{"formula": "CrNi7", "sg": "P4/mmm", "case": "neutral Cr vacancy, Cr-rich", "xc": "ML-r2SCAN meta-GGA", "formation energy [eV]": 1.65}
{"formula": "Mg2TiPt9", "sg": "P4/mmm, no. 123", "case": "neutral Mg monovacancy (V_Mg), Mg-rich", "xc": "ML-r2SCAN meta-GGA", "formation energy [eV]": 3.34}
{"formula": "SrB2S3O13", "sg": "Pnma, no. 62", "case": "neutral O monovacancy (V_O), O-rich", "xc": "ML-r2SCAN meta-GGA", "formation energy [eV]": 2.55}
{"formula": "Ca9Ta3Ni6Ag3Pd", "sg": "C2/m", "case": "neutral Ni vacancy, Ni-rich", "xc": "ML-r2SCAN meta-GGA", "formation energy [eV]": 1.27}
{"formula": "TlGaAl2S5", "sg": "Pna21", "case": "neutral S vacancy, S-rich", "xc": "ML-r2SCAN meta-GGA", "formation energy [eV]": 2.75}
{"formula": "Ag3TiP7", "sg": "P21/m", "case": "neutral Ti vacancy, Ti-rich", "xc": "ML-r2SCAN meta-GGA", "formation energy [eV]": 4.33}
{"formula": "Y6NiSb2", "sg": "P-62m, no. 189", "case": "neutral Y monovacancy (V_Y), Y-rich", "xc": "ML-r2SCAN meta-GGA", "formation energy [eV]": 1.73}
{"formula": "SnHfO3", "sg": "Pbam, no. 55", "case": "neutral O monovacancy (V_O), O-rich", "xc": "ML-r2SCAN meta-GGA", "formation energy [eV]": 5.30}
{"formula": "Zr2TcRh", "sg": "Fm-3m, no. 225", "case": "neutral Zr monovacancy (V_Zr), Zr-rich", "xc": "ML-r2SCAN meta-GGA", "formation energy [eV]": 3.59}
{"formula": "La3TeO7", "sg": "Cmcm, no. 63", "case": "neutral Te monovacancy (V_Te), Te-rich", "xc": "ML-r2SCAN meta-GGA", "formation energy [eV]": 1.63}
{"formula": "strontium metaniobate", "sg": "Pbam, no. 55", "case": "neutral O monovacancy (V_O), O-rich", "xc": "ML-r2SCAN meta-GGA", "formation energy [eV]": 5.63}
{"formula": "LaAgIn", "sg": "P6_3mc, no. 186", "case": "neutral In monovacancy (V_In), In-rich", "xc": "ML-r2SCAN meta-GGA", "formation energy [eV]": 2.06}
{"formula": "Rb2Ba2O3", "sg": "R-3m, no. 166", "case": "neutral O monovacancy (V_O), O-rich", "xc": "ML-r2SCAN+U", "formation energy [eV]": 5.24}
{"formula": "Mn3MoS6", "sg": "P-1", "case": "neutral Mo vacancy, Mo-rich", "xc": "ML-r2SCAN meta-GGA", "formation energy [eV]": 2.85}
{"formula": "Cu2CdSnTe2S2", "sg": "C2, no. 5", "case": "neutral S monovacancy (V_S), S-rich", "xc": "ML-r2SCAN+rVV10", "formation energy [eV]": 1.89}
{"formula": "BaCu2Te2", "sg": "Pnma, no. 62", "case": "neutral Cu monovacancy (V_Cu), Cu-rich", "xc": "ML-r2SCAN meta-GGA", "formation energy [eV]": -0.36}
{"formula": "Mo5P6", "sg": "P-62m, no. 189", "case": "neutral P monovacancy (V_P), P-rich", "xc": "ML-r2SCAN meta-GGA", "formation energy [eV]": 2.91}
{"formula": "SrLaAlO4", "sg": "Cmcm", "case": "neutral Al vacancy, Al-rich", "xc": "ML-r2SCAN meta-GGA", "formation energy [eV]": 11.97}
{"formula": "MgPdSn4", "sg": "Cmcm, no. 63", "case": "neutral Mg monovacancy (V_Mg), Mg-rich", "xc": "ML-r2SCAN meta-GGA", "formation energy [eV]": 0.59}
{"formula": "CeRh2GeSi", "sg": "I4mm, no. 107", "case": "neutral Rh monovacancy (V_Rh), Rh-rich", "xc": "ML-r2SCAN meta-GGA", "formation energy [eV]": 2.32}
{"formula": "K2Te5", "sg": "C2/m, no. 12", "case": "neutral Te monovacancy (V_Te), Te-rich", "xc": "ML-r2SCAN+rVV10", "formation energy [eV]": 0.59}
{"formula": "Ba3O2(O2)", "sg": "I4/mmm", "case": "neutral O vacancy, O-rich", "xc": "ML-r2SCAN meta-GGA", "formation energy [eV]": 1.03}
{"formula": "CdSc2O4", "sg": "Cmcm, no. 63", "case": "neutral Cd monovacancy (V_Cd), Cd-rich", "xc": "ML-r2SCAN meta-GGA", "formation energy [eV]": 4.97}
{"formula": "ordered Ta0.25Nb0.75W", "sg": "Pmmm, no. 47", "case": "neutral Nb monovacancy (V_Nb), Nb-rich", "xc": "ML-r2SCAN meta-GGA", "formation energy [eV]": 3.94}
{"formula": "MgGa2O4", "sg": "Fd-3m", "case": "neutral Ga vacancy, Ga-rich", "xc": "ML-r2SCAN+rVV10", "formation energy [eV]": 10.14}
{"formula": "tin ditelluride", "sg": "P-3m1, no. 164", "case": "neutral Te monovacancy (V_Te), Te-rich", "xc": "ML-r2SCAN+rVV10", "formation energy [eV]": 0.90}
{"formula": "Ti5Re24", "sg": "I-43m, no. 217", "case": "neutral Ti monovacancy (V_Ti), Ti-rich", "xc": "ML-r2SCAN meta-GGA", "formation energy [eV]": 3.74}
{"formula": "BiPt2Si2", "sg": "P4/nmm, no. 129", "case": "neutral Pt monovacancy (V_Pt), Pt-rich", "xc": "ML-r2SCAN meta-GGA", "formation energy [eV]": 1.49}
{"formula": "LaMnInSe3", "sg": "P2_1/m, no. 11", "case": "neutral Se monovacancy (V_Se), Se-rich", "xc": "ML-HSE06+D3", "formation energy [eV]": 3.33}
{"formula": "DyFe4Si2", "sg": "Pmm2, no. 25", "case": "neutral Si monovacancy (V_Si), Si-rich", "xc": "ML-r2SCAN meta-GGA", "formation energy [eV]": 2.82}
{"formula": "Sr2Pt3MgSi4", "sg": "P-4m2, no. 115", "case": "neutral Mg monovacancy (V_Mg), Mg-rich", "xc": "ML-r2SCAN meta-GGA", "formation energy [eV]": 1.76}
{"formula": "CrFe2Si10B6Mo6", "sg": "Pnma", "case": "neutral Cr vacancy, Cr-rich", "xc": "ML-r2SCAN meta-GGA", "formation energy [eV]": 1.76}